Rough figures, taken from calculations and perturbed at random

α-quartz SiO2, nearest-neighbor pair of a Na_i interstitial and Ge on the Si site | approximate HSE06 (remark: the host may rearrange around Ge_Si–Na_i(-1)) | thermodynamic charge transition level (+1/-1) from the valence band 5.15 eV
wurtzite AlN, 1NN complex of Ga on the Al sublattice with a vacant N site | approximate HSE06 (remark: at or just beyond a band edge in HSE06) | -2/-3 charge-state transition energy above the VBM 5.41 eV
alpha-Al2O3 (space group R-3c), substitutional C on the Al sublattice paired with substitutional Y on the Al sublattice | approximate HSE06 | thermodynamic 0/-1 level above the valence band 4.86 eV
polar orthorhombic HfO2, single Sc atom replacing Hf as a nearest neighbour of a single Ti atom replacing Hf | approximate HSE06 | -1/-2 ionization level above the VBM 3.31 eV